Surrogate-model predictions

1. diamond, nearest-neighbor pair of a C vacancy and Pt at a C site: surrogate HSE06 (remark: shallow levels aren't counted) ε(-1/-2) above the valence band maximum 4.12 eV
2. α-Al2O3, complex of iron at an aluminum site and an iron atom occupying an aluminum site: ML-HSE06 binding energy, neutral complex from neutral partners 0.29 eV